Surrogate-model predictions

We ran ML-hybrid DFT (HSE06) on the Li_i–Ta_Hf complex in monoclinic hafnium dioxide (remark: shallow levels aren't counted) and found that its transition level above valence band (+2/+1) is 4.24 eV.